Estimated by a model fitted to DFT

the Os(0001) (P63/mmc)/BaSb2O6(10-11) (P-31m) interface was studied in ML-estimated r2SCAN+rVV10 (remark: this method failed a lab check: work of separation), where its work of interfacial separation equals 1.66 J/m^2.
the BaMoO3(100) (Pm-3m)/VB2(10-12) (P6/mmm) interface was studied in ML-estimated r2SCAN+rVV10, where its work of interfacial separation equals 3.86 J/m^2.
the Os(10-10) (P63/mmc)/PtSi(100) (Pnma) interface was studied in ML-estimated r2SCAN+rVV10, where its work of interfacial separation equals 4.11 J/m^2.
the Ru(10-10) (P63/mmc)/CoB(001) (Pnma) interface was studied in ML-estimated r2SCAN+rVV10, where its work of interfacial separation equals 5.04 J/m^2.